Machine-learning estimates, not calculations

At the ML-estimated HSE06 level, a La atom occupying a Hf site next to Se at an O site in m-HfO2 shows a binding energy when E_F lies at the host's own trapped hole's level of 0.53 eV.